ML-r2SCAN, quasi-harmonic to first order predicts that ZrCo$_{4}$Mg in #216 has a direction-averaged linear expansion coefficient α$_{L}$(300 K) computed with the r2SCAN functional of 12.2 10⁻⁶/K.
ML-r2SCAN, quasi-harmonic to first order gives ZrAl$_{6}$Ni$_{40}$Ge$_{3}$B$_{12}$ in #225 a direction-averaged linear expansion coefficient α$_{L}$(300 K) computed with the r2SCAN functional of 10.4 10⁻⁶/K.
ML-r2SCAN predicts that Nb3Au in Pm-3n has a direction-averaged coefficient of linear thermal expansion (CLTE) at 300 K of 7.5 10⁻⁶/K.
ML-r2SCAN, quasi-harmonic to first order predicts that Ir$_{5}$Al$_{4}$Pd in #47 has a direction-averaged linear expansion coefficient α$_{L}$(300 K) computed with the r2SCAN functional of 7.5 10⁻⁶/K.
ML-r2SCAN predicts that Rh$_{2}$FeSi in #225 has a direction-averaged coefficient of linear thermal expansion (CLTE) at 300 K of 9.6 10⁻⁶/K.
ML-r2SCAN predicts that Ni2BiBS4 in P-4m2 has a direction-averaged coefficient of linear thermal expansion (CLTE) at 300 K of 8.6 10⁻⁶/K.
ML-r2SCAN predicts that CdNb$_{3}$S$_{6}$ in #182 has a direction-averaged coefficient of linear thermal expansion (CLTE) at 300 K of 11.2 10⁻⁶/K.
ML-r2SCAN, quasi-harmonic to first order predicts that tri-alpha-PbO2-type zinc tantalate has a direction-averaged linear expansion coefficient α$_{L}$(300 K) computed with the r2SCAN functional of 6.5 10⁻⁶/K.
ML-r2SCAN predicts that ReP in #141 has a direction-averaged coefficient of linear thermal expansion (CLTE) at 300 K of 4.9 10⁻⁶/K.
ML-r2SCAN+rVV10, quasi-harmonic to first order predicts that TlAlAs$_{2}$S$_{6}$ in #163 has a direction-averaged linear expansion coefficient α$_{L}$(300 K) computed with the r2SCAN functional of 16.5 10⁻⁶/K.
ML-r2SCAN predicts that Sr2ZnIrO6 in I4/m has a direction-averaged coefficient of linear thermal expansion (CLTE) at 300 K of 9.7 10⁻⁶/K.
ML-r2SCAN gives orthorhombic FeMgRaB20 in Imma, orthorhombic a direction-averaged coefficient of linear thermal expansion (CLTE) at 300 K of 4.8 10⁻⁶/K.
ML-r2SCAN+U predicts that gallium monoxide (GaO) in #59 has a direction-averaged coefficient of linear thermal expansion (CLTE) at 300 K of 7.6 10⁻⁶/K.
ML-r2SCAN predicts that Ta$_{3}$Nb$_{2}$Ni$_{5}$B$_{5}$ in #65 has a direction-averaged coefficient of linear thermal expansion (CLTE) at 300 K of 6.7 10⁻⁶/K.
ML-r2SCAN gives Ba$_{2}$TaN$_{3}$ in #15 a direction-averaged coefficient of linear thermal expansion (CLTE) at 300 K of 10.3 10⁻⁶/K.
ML-r2SCAN, quasi-harmonic to first order predicts that Mg$_{5}$ZrTeO$_{10}$ in #14 has a direction-averaged linear expansion coefficient α$_{L}$(300 K) computed with the r2SCAN functional of 8.8 10⁻⁶/K.